AlCr2S4 in Fd-3m by ML-DFT-r2SCAN → plasma frequency ω_p 2.35 eV
Sr6Ag5Bi in Immm by ML-DFT-r2SCAN → plasma frequency ω_p 3.02 eV
intermetallic Ti₁₂Al₁₄TlPd₇ in P4/mmm by ML-DFT-r2SCAN → plasma frequency ω_p 2.54 eV
AlCu₇S₅Se₈Zr in Pm by ML-DFT-r2SCAN → plasma frequency ω_p 2.23 eV
intermetallic TbZn₂ in Fd-3m by ML-DFT-r2SCAN → plasma frequency ω_p 4.31 eV
In₂Mn₃N₂Nb₄Si in Cmcm by ML-DFT-r2SCAN → plasma frequency ω_p 2.15 eV
Ga₂Ir₈ScTiZn₄ in P4/mmm by ML-DFT-r2SCAN → plasma frequency ω_p 4.90 eV
intermetallic Ta₃V₃Ir₂ in Pmm2 by ML-DFT-r2SCAN → plasma frequency ω_p 3.73 eV
intermetallic Ag₃Ru₇ in C2/m by ML-DFT-r2SCAN → plasma frequency ω_p 4.53 eV
intermetallic TaTi₅ in P-62m by ML-DFT-r2SCAN → plasma frequency ω_p 3.39 eV
Sc₂ZnAs (scandium zinc arsenide) in Amm2 by ML-DFT-r2SCAN → plasma frequency ω_p 3.32 eV
LiAc3Cu2O9 in P-3m1 by ML-r2SCAN+U → plasma frequency ω_p 1.81 eV
intermetallic Zr₃PtAl₃ in Cmcm by ML-DFT-r2SCAN → plasma frequency ω_p 3.26 eV
Ti9Ga5Si4 in Cmm2 by ML-DFT-r2SCAN → plasma frequency ω_p 2.41 eV
intermetallic YScNiSn in P3m1 by ML-DFT-r2SCAN → plasma frequency ω_p 1.92 eV
intermetallic Ta₃Cu₄V₄ in I4/mcm by ML-DFT-r2SCAN → ħω_p (r²SCAN) 2.51 eV
intermetallic Hf₅PtAl₄ in P4/mmm by ML-DFT-r2SCAN → plasma frequency ω_p 4.16 eV
BaAs5 in P6/mmm by ML-DFT-r2SCAN → plasma frequency ω_p 4.52 eV
Cr2Ge in P-62m by ML-DFT-r2SCAN → plasma frequency ω_p 2.41 eV
Sr₂RuAuN (strontium ruthenium gold nitride) in P4/mmm by ML-DFT-r2SCAN → plasma frequency ω_p 4.65 eV
AsP₂Y₃ in I4/mmm by ML-DFT-r2SCAN → plasma frequency ω_p 1.56 eV
Y6Zn2Ga in Pmma by ML-DFT-r2SCAN → plasma frequency ω_p 1.53 eV
CGeNZr₃ in P-3m1 by ML-DFT-r2SCAN → plasma frequency ω_p 3.77 eV
Ge₅Ru in C222 by ML-DFT-r2SCAN → plasma frequency ω_p 1.95 eV